Estimated by a model fitted to DFT

* zinc-blende ZnSe [F-43m], F_Se-Lu_Zn complex: estimated HSE06 complex binding energy with E_F at the valence band's top -0.01 eV
* α-quartz SiO2, interstitial K atom next to the Sn-on-Si substitution: surrogate HSE06 association energy for Sn_Si(0) + K_i(-1) → Sn_Si–K_i(-1) 3.42 eV